Properties predicted by machine learning for known or invented materials (not simulated directly)

| Compound | Space group | Method | Predicted volume deformation potential of the band gap a<sub>V</sub> [eV] |
|---|---|---|---|
| Hf(HVO<sub>3</sub>)<sub>2</sub> | #115 | ML-r2SCAN+rVV10 | 1.34 |
| RbGa3(SeO3)2F6 | P63mc | ML-DFT (r2SCAN) | 0.28 |